formula, space group, system, theory, adsorption energy of atomic nitrogen at the GGA-RPBE level [eV]
rhombohedral Y2Zr3Ta2C6 (yttrium zirconium tantalum carbide), No. 166, (0001)-oriented surface, ML-RPBE, -1.3